Approximate values from a learned model for materials that may not exist (not calculations):

compound & method & remark & estimated Tauc gap [eV] \\
\hline
amorphous B$_{0.64}$Al$_{0.36}$O$_{1.02}$N$_{0.32}$ & ML-r2SCAN with HSE06's shift & a learned potential made the glass; this method failed a lab check & 5.5 \\